Machine-learning estimates, not calculations

We ran surrogate r²SCAN+rVV10 on YB₁₂(100) [Fm3̄m] on a WSi₂(001) [I4/mmm] substrate and found that its work of separation W_sep is 3.4 J/m².
When Cu₂SnTe₃(101) [Imm2] on a FeAl₆(001) [Cmcm] substrate is calculated with surrogate r²SCAN+rVV10, the work of separation W_sep is 1.7 J/m².
When SiTe₂(0001) [P3̄m1] on a WSi₂(101) [I4/mmm] substrate is calculated with surrogate r²SCAN+rVV10, the work of separation W_sep is 1.1 J/m².
We ran surrogate r²SCAN+rVV10 on NbRh₃(110) [Pm3̄m] on an AlAs(100) [F4̄3m] substrate (remark: this method failed a lab check: work of separation) and found that its work of separation W_sep is 3.5 J/m².
We ran surrogate r²SCAN+rVV10 on ZrRh₃(111) [Pm3̄m] on a HoRh(110) [Pm3̄m] substrate and found that its work of separation W_sep is 3.6 J/m².
We ran surrogate r²SCAN+rVV10 on P42/mnm CoF2(100) on P42/mnm MnF2(110) and found that its work of separation W_sep is 0.8 J/m².
When La₂SiO₅(100) [P2₁/c] on a SrMoO₄(112) [I4₁/a] substrate is calculated with surrogate r²SCAN+rVV10, the work of separation W_sep is 1.3 J/m².
When Zn₂PN₃(100) [Cmc2₁] on a Bi₂MgO₆(101) [P4₂/mnm] substrate is calculated with surrogate r²SCAN+rVV10, the work of separation W_sep is 2.2 J/m².
When BeO(101̄0) [P6₃mc] on a SrCaSn(001) [Pnma] substrate is calculated with surrogate r²SCAN+rVV10, the work of separation W_sep is 1 J/m².
When Fm-3m NbN(100) on Pn-3m SiC2N4(100) is calculated with surrogate r²SCAN+rVV10 (remark: this method failed a lab check: work of separation), the work of separation W_sep is 1.5 J/m².
We ran surrogate r²SCAN+rVV10 on Fe(100) [Im3̄m] on a Ni₃Se₂(101̄1) [R32] substrate and found that its work of separation W_sep is 2.5 J/m².
When Fm-3m Pt(111) on Pm-3m TiTc(100) is calculated with surrogate r²SCAN+rVV10, the work of separation W_sep is 5.3 J/m².
We ran surrogate r²SCAN+rVV10 on RbF(100) [Fm3̄m] on a LaCuOS(102) [P4/nmm] substrate and found that its work of separation W_sep is 0.6 J/m².
When Pnnm NiSb2(101) on F-43m CdSe(110) is calculated with surrogate r²SCAN+rVV10 (remark: this method failed a lab check: work of separation), the work of separation W_sep is 0.7 J/m².
We ran surrogate r²SCAN+rVV10 on Cd(0001) on PbF2(110) (fluorite structure) (remark: this method failed a lab check: a work of adhesion's change between two substrates) and found that its work of separation W_sep is 0.4 J/m².
We ran surrogate r²SCAN+rVV10 on P63/mmc TlInS2(0001) on Pm-3m SrTiO3(100) and found that its work of separation W_sep is 0.3 J/m².
When RuGa₂(001) [Fddd] on an InP(111)A [F4̄3m] substrate is calculated with surrogate r²SCAN+rVV10, the work of separation W_sep is 1.9 J/m².
When SiO₂(101̄0) [P3₂21] on a SeO₂(100) [P4₂/mbc] substrate is calculated with surrogate r²SCAN+rVV10, the work of separation W_sep is 1.8 J/m².
We ran surrogate r²SCAN+rVV10 on Pm-3m TiIr3(110) on P63/mmc Nb4AlC3(0001) and found that its work of separation W_sep is 5.8 J/m².
When Fm-3m LaSe(100) on P6/mmm LaGa2(10-12) is calculated with surrogate r²SCAN+rVV10, the work of separation W_sep is 1.4 J/m².
When ZrIr₃(111) [Pm3̄m] on an Ir(111) [Fm3̄m] substrate is calculated with surrogate r²SCAN+rVV10, the work of separation W_sep is 5.8 J/m².
When Ti₅Al₂C₃(0001) [R3̄m] on a Mg₂PN₃(100) [Cmc2₁] substrate is calculated with surrogate r²SCAN+rVV10 (remark: this method failed a lab check: work of separation), the work of separation W_sep is 1.6 J/m².
When Pd₃Sn(110) [Pm3̄m] on a Ba₂MgWO₆(110) [Fm3̄m] substrate is calculated with surrogate r²SCAN+rVV10 (remark: this method failed a lab check: work of separation), the work of separation W_sep is 1.2 J/m².
We ran surrogate r²SCAN+rVV10 on Pt₂Te₃(0001) [R3̄m] on a V(110) [Im3̄m] substrate and found that its work of separation W_sep is 2.2 J/m².
When Nb₂B₃(010) [Cmcm] on a Pr₂O₂Te(101) [I4/mmm] substrate is calculated with surrogate r²SCAN+rVV10 (remark: this method failed a lab check: work of separation), the work of separation W_sep is 1.6 J/m².
We ran surrogate r²SCAN+rVV10 on BaAu₂P₄(111) [Fddd] on a GeSe(001) [Pnma] substrate and found that its work of separation W_sep is 1.1 J/m².
When Sn(110) [I4₁/amd] on a Rb₂O(111) [Fm3̄m] substrate is calculated with surrogate r²SCAN+rVV10 (remark: this method failed a lab check: work of separation), the work of separation W_sep is 0.4 J/m².
When ScRh₃(100) [Pm3̄m] on a ZnAs₂(100) [P2₁/c] substrate is calculated with surrogate r²SCAN+rVV10 (remark: this method failed a lab check: work of separation), the work of separation W_sep is 2.7 J/m².
When WN(101̄2) [P6̄m2] on a Na(110) [Im3̄m] substrate is calculated with surrogate r²SCAN+rVV10, the work of separation W_sep is 1.5 J/m².
When Cu(100) [Fm3̄m] on a Ca₂AsI(0001) [R3̄m] substrate is calculated with surrogate r²SCAN+rVV10 (remark: this method failed a lab check: work of separation), the work of separation W_sep is 0.4 J/m².
We ran surrogate r²SCAN+rVV10 on Hf(0001) on MgB-ended MgB2(10−14) (aluminium diboride structure) (remark: this method has passed no lab check, and failed one on pairs that react) and found that its work of separation W_sep is 3.7 J/m².
When Ti₉Se₂(100) [Pbam] on an Au(110) [Fm3̄m] substrate is calculated with surrogate r²SCAN+rVV10, the work of separation W_sep is 4 J/m².